Estimated by a model fitted to DFT

When a single Sb atom replacing C directly beside the P-on-Si substitution in 4H-SiC is calculated with estimated HSE06, the binding energy (Fermi level at the valence band's top) is -0.28 eV. We ran surrogate HSE06 on K on Al's site next to Ti on Al's site in sapphire (Al2O3) and found that its pair binding energy (K_Al(+1) + Ti_Al(+1) → K_Al–Ti_Al(+2)) is 0.28 eV. We ran ML-estimated HSE06 on the S_O-H_i pair in rutile SnO2 and found that its binding energy of the complex formed via S_O(0) + H_i(+1) → S_O–H_i(+1) is 0.16 eV. When a Zr atom occupying a Si site beside a Sc atom occupying a Si site in β-Si3N4 is calculated with ML-predicted HSE06, the binding energy (positive if they attract) (Fermi level at the conduction band's bottom) is -0.76 eV. When the nearest-neighbour pair of interstitial Li and the Cr_i defect in bulk 2H-WSe2 is calculated with ML-HSE06, the reaction energy gain for Cr_i(-1) + Li_i(+1) → Cr_i–Li_i(0) is 0.54 eV. When a substitutional vanadium impurity next to interstitial Mn in Si is calculated with ML-estimated HSE06, the binding energy (positive if they attract) (vanadium_Si(0) + Mn_i(+1) → vanadium_Si–Mn_i(+1)) is 1.16 eV. When an iron atom at an interstitial site paired with a Si_i interstitial in low quartz (SiO2) is calculated with estimated HSE06, the binding energy of the pair in charge state +3 is -1.76 eV. When the 1NN complex of an interstitial Cu atom with the Cu-on-In substitution in zinc-blende InP (F-43m) is calculated with ML-estimated HSE06, the binding energy for E_F pinned at mid-gap is 1 eV.